# A fitted model's guesses for known or invented materials (not simulated directly)

Ca₃SbN₃ (space group R3̄, no. 148), neutral vacancy on the N sublattice, N-rich growth conditions by ML-DFT-r2SCAN => ΔEf 1.48 eV
FrRh₄CN₃ (space group Pmm2, no. 25), neutral vacancy on the N sublattice, N-rich growth conditions by ML-DFT-r2SCAN => ΔEf 1.26 eV
Sr2Pd7NiP3 (space group I-4m2), neutral Ni vacancy, Ni-rich by ML-DFT-r2SCAN => ΔEf 0.48 eV
In3Y5O12 (space group Ia-3d), neutral Y vacancy, Y-rich by ML-DFT-r2SCAN => ΔEf 13.34 eV
La₃Cu₄Ga₂ (space group P6̄2m, no. 189), neutral vacancy on the Ga sublattice, Ga-rich growth conditions by ML-DFT-r2SCAN => ΔEf 1.50 eV
VFe₆Si₅ (space group Immm, no. 71), neutral vacancy on the Fe sublattice, Fe-rich growth conditions by ML-DFT-r2SCAN => ΔEf 0.74 eV
BaPd₃S₄ (space group Pm3̄n, no. 223), neutral vacancy on the S sublattice, S-rich growth conditions by ML-DFT-r2SCAN => ΔEf 2.64 eV
Ba₁₃B₆₆ (space group P4/mmm, no. 123), neutral vacancy on the B sublattice, B-rich growth conditions by ML-DFT-r2SCAN => ΔEf 3.21 eV
KTlIrF₆ (space group P3̄1c, no. 163), neutral vacancy on the F sublattice, F-rich growth conditions by ML-DFT-r2SCAN => ΔEf 3.64 eV
Rh₂VIn (space group I4/mmm, no. 139), neutral vacancy on the Rh sublattice, Rh-rich growth conditions by ML-DFT-r2SCAN => ΔEf 1.87 eV
BiNiS₂ (space group Pnma, no. 62), neutral vacancy on the S sublattice, S-rich growth conditions by ML-HSE06+D3 => ΔEf 1.92 eV
Ir₃Zn₂Si (space group Cmmm, no. 65), neutral vacancy on the Zn sublattice, Zn-rich growth conditions by ML-DFT-r2SCAN => ΔEf 1.57 eV
Ta₂CuSe₄S₂ (space group Pm, no. 6), neutral vacancy on the Se sublattice, Se-rich growth conditions by ML-r²SCAN+rVV10 => ΔEf 1.27 eV
Ca4Sn2O9 (space group P21/c), neutral Sn vacancy, Sn-rich by ML-DFT-r2SCAN => ΔEf 8.52 eV
Ti2InN (space group Cmcm), neutral N vacancy, N-rich by ML-DFT-r2SCAN => ΔEf 4.20 eV
Li₂CrAsSe₄ (space group R3̄m, no. 166), neutral vacancy on the Se sublattice, Se-rich growth conditions by ML-r²SCAN+rVV10 => ΔEf 1.68 eV